Estimates for ideal, clean interfaces

Fm-3m Au(111) on P63/mcm Ti5Si3(0001) by ML-predicted r²SCAN+rVV10 -> work per unit area to separate the interface into two free surfaces 3.34 J m⁻²
film of cubic RuAl(110) on rhombohedral AgInO<sub>2</sub>(01-12) by ML-predicted r²SCAN+rVV10 (remark: this method failed a lab check: work of separation) -> work per unit area to separate the interface into two free surfaces 2.04 J m⁻²
Zn(0001)/B-terminated NbB<sub>2</sub>(0001) interface by ML-predicted r²SCAN+rVV10 (remark: this method has passed no lab check, and failed one on pairs that react) -> reversible work per unit area to separate the interface into two free surfaces 1.76 J m⁻²
film of monoclinic Hf<sub>2</sub>Te(001) on rhombohedral RbLuSe<sub>2</sub>(10-14) by ML-predicted r²SCAN+rVV10 (remark: this method failed a lab check: work of separation) -> work per unit area to separate the interface into two free surfaces 0.52 J m⁻²
film of trigonal Ho<sub>2</sub>O<sub>2</sub>Se(0001) on fluorite ThO<sub>2</sub>(111) by ML-predicted r²SCAN+rVV10 -> work per unit area to separate the interface into two free surfaces 2.39 J m⁻²
film of cubic RhSi(110) on hexagonal InGaO<sub>3</sub>(10-12) by ML-predicted r²SCAN+rVV10 (remark: this method failed a lab check: work of separation) -> work per unit area to separate the interface into two free surfaces 2.04 J m⁻²
film of fcc Pb(110) on rock-salt InTe(111) by ML-predicted r²SCAN+rVV10 -> work per unit area to separate the interface into two free surfaces 0.75 J m⁻²
P63mc MgTe(10-10) on Fmmm Cs2P3(001) by ML-predicted r²SCAN+rVV10 -> work per unit area to separate the interface into two free surfaces 0.22 J m⁻²
film of orthorhombic CrB(111) on tetragonal Sn(110) by ML-predicted r²SCAN+rVV10 -> work per unit area to separate the interface into two free surfaces 2.11 J m⁻²
film of α-MoGe<sub>2</sub>(100) on cubic TiRu(110) by ML-predicted r²SCAN+rVV10 -> work per unit area to separate the interface into two free surfaces 3.69 J m⁻²
film of CsCl-type LiTl(110) on orthorhombic FeP<sub>2</sub>(001) by ML-predicted r²SCAN+rVV10 (remark: this method failed a lab check: work of separation) -> work per unit area to separate the interface into two free surfaces 1.87 J m⁻²
Fm-3m LaBi(100) on Pm-3m ScPd3(111) by ML-predicted r²SCAN+rVV10 -> work per unit area to separate the interface into two free surfaces 2.02 J m⁻²
In(101)/B-terminated AlB<sub>2</sub>(0001) interface by ML-predicted r²SCAN+rVV10 (remark: this method has passed no lab check, and failed one on pairs that react) -> reversible work per unit area to separate the interface into two free surfaces 1.38 J m⁻²
P4/nmm ZrS(001) on R-3m BaTiF6(10-10) by ML-predicted r²SCAN+rVV10 (remark: this method failed a lab check: work of separation) -> work per unit area to separate the interface into two free surfaces 0.55 J m⁻²
film of cubic BaZrO<sub>3</sub>(110) on tetragonal KrF<sub>2</sub>(112) by ML-predicted r²SCAN+rVV10 -> work per unit area to separate the interface into two free surfaces 2.22 J m⁻²
C2/m NbTe2(20-1) on P63/mmc Ti2GaC(0001) by ML-predicted r²SCAN+rVV10 -> work per unit area to separate the interface into two free surfaces 2.51 J m⁻²
film of hexagonal Ru<sub>7</sub>B<sub>3</sub>(10-10) on anti-ThCr2Si2-type Gd<sub>2</sub>BiO<sub>2</sub>(101) by ML-predicted r²SCAN+rVV10 -> work per unit area to separate the interface into two free surfaces 2.45 J m⁻²
film of cubic TiC(100) on hexagonal Co(0001) by ML-predicted r²SCAN+rVV10 -> work per unit area to separate the interface into two free surfaces 3.56 J m⁻²
film of cubic Nb<sub>3</sub>Ge(100) on cubic HfRu(100) by ML-predicted r²SCAN+rVV10 -> work per unit area to separate the interface into two free surfaces 5.09 J m⁻²
Pm-3m NbIr3(100) on F-43m AlP(100) by ML-predicted r²SCAN+rVV10 (remark: this method failed a lab check: work of separation) -> work per unit area to separate the interface into two free surfaces 4.29 J m⁻²
film of A15 Nb<sub>3</sub>Te(100) on M'-GdTaO<sub>4</sub>(001) by ML-predicted r²SCAN+rVV10 (remark: this method failed a lab check: work of separation) -> work per unit area to separate the interface into two free surfaces 1.73 J m⁻²
film of fcc Rh(111) on orthorhombic Cu<sub>3</sub>Sn(100) by ML-predicted r²SCAN+rVV10 -> work per unit area to separate the interface into two free surfaces 4.1 J m⁻²
film of tetragonal Mo<sub>2</sub>B(211) on rock-salt NdSb(100) by ML-predicted r²SCAN+rVV10 -> work per unit area to separate the interface into two free surfaces 2.2 J m⁻²
R-3 Mo3Te4(11-20) on Fm-3m ZrC(100) by ML-predicted r²SCAN+rVV10 -> work per unit area to separate the interface into two free surfaces 0.84 J m⁻²
film of fcc Pt(100) on orthorhombic HfSi(210) by ML-predicted r²SCAN+rVV10 -> work per unit area to separate the interface into two free surfaces 4.94 J m⁻²
film of cubic VN(100) on 1T-PtTe<sub>2</sub>(0001) by ML-predicted r²SCAN+rVV10 -> work per unit area to separate the interface into two free surfaces 0.79 J m⁻²
I4/mmm In(101) on Fd-3m LaPt2(111) by ML-predicted r²SCAN+rVV10 -> work per unit area to separate the interface into two free surfaces 2.13 J m⁻²
film of trigonal Se(10-10) on orthorhombic OsP<sub>2</sub>(010) by ML-predicted r²SCAN+rVV10 -> work per unit area to separate the interface into two free surfaces 1.21 J m⁻²
film of orthorhombic Sb<sub>2</sub>Se<sub>3</sub>(100) on rhombohedral NaErS<sub>2</sub>(10-14) by ML-predicted r²SCAN+rVV10 -> work per unit area to separate the interface into two free surfaces 0.29 J m⁻²
film of hexagonal Ta<sub>3</sub>AlC<sub>2</sub>(0001) on orthorhombic LaFeO<sub>3</sub>(100) by ML-predicted r²SCAN+rVV10 (remark: this method failed a lab check: work of separation) -> work per unit area to separate the interface into two free surfaces 2.52 J m⁻²
film of A15 Cr<sub>3</sub>Si(100) on tetragonal TiH<sub>2</sub>(112) by ML-predicted r²SCAN+rVV10 -> work per unit area to separate the interface into two free surfaces 3.99 J m⁻²
Fm-3m Cu(100) on F-43m BP(110) by ML-predicted r²SCAN+rVV10 (remark: this method failed a lab check: work of separation) -> work per unit area to separate the interface into two free surfaces 2.38 J m⁻²